Machine-learning estimates, not calculations

Task: estimate the ML-predicted r2SCAN+rVV10 result for a film of Ti3O(10-10) [P-31c] on MoO2(100) [P4_2/mnm].
Answer: interface separation energy 3.42 J m⁻²